Formula, Method, Schottky barrier to the conduction band [eV]
Be(0001) on SnO2(110) (rutile structure), ML-r²SCAN+rVV10 with HSE06 band edges, -0.4
cubic perovskite-structured KMgF3 (110)–In (101) interface, ML-r²SCAN+rVV10 with HSE06 band edges, 3.0
calcite-structured MgCO3 (10−14)–Ru (0001) interface, ML-r²SCAN+rVV10 with HSE06 band edges, 2.7
rutile-structured MgF2 (110)–Zn (0001) interface, ML-r²SCAN+rVV10 with HSE06 band edges, 2.4